Estimates, from a fitted model

ML-estimated highest phonon frequency [THz]:
FeO3 | 30.1
iron germanium sulfide (Fe2GeS4) | 12.6
LaMn2In2 | 6.12
Nb9MoS25 [C2, #5] | 15.2
Te8O | 10.1
GdCl3O9 | 33.6
TiTeO3 | 22.6
NaSr4B3P6 | 31.5